Surrogate-model predictions

surrogate HSE06 gives the S_O-Ti_La pair in hexagonal La2O3 a binding energy for all-neutral constituents of 0.8 eV.